- ZrOSe (P213), (210) surface, from the bulk band edges: ML-r²SCAN VBM depth below vacuum 6.3 eV
- NaLiS(10-10) surface (P63/mmc, no. 194), from the bulk band edges: ML-r²SCAN VBM depth below vacuum 4.0 eV
- NaNbB2O6(11-20) surface (R3m, no. 160), from the bulk band edges: ML-r²SCAN VBM depth below vacuum 7.9 eV
- AlS(211) surface (I4/mmm, no. 139), from the bulk band edges: ML-HSE VBM depth below vacuum 5.2 eV
- LiCuMn3Te4 (Pna21), (110) surface, from the bulk band edges: ML-HSE VBM depth below vacuum 5.8 eV
- K2GeTeO6(10-11) surface (P-31c, no. 163), from the bulk band edges: ML-r²SCAN VBM depth below vacuum 6.1 eV
- RbGd(SeO3)F2(001) surface (P-1, no. 2), from the bulk band edges: ML-HSE VBM depth below vacuum 6.7 eV
- Ba2ZnAs2(011) surface (Ibam, no. 72), from the bulk band edges: ML-HSE VBM depth below vacuum 3.5 eV
- RbBa3P3H4SO16(010) surface (Cm, no. 8), from the bulk band edges: ML-r²SCAN VBM depth below vacuum 6.4 eV
- RhV3O9(11-1) surface (C2/c, no. 15), from the bulk band edges: ML-r²SCAN VBM depth below vacuum 7.5 eV
- Cs3K3In2P4 (P63mc), (10-10) surface, from the bulk band edges: ML-r²SCAN+rVV10 VBM depth below vacuum 2.0 eV
- LiYS2 (R-3m), (10-11) surface, from the bulk band edges: ML-HSE VBM depth below vacuum 6.1 eV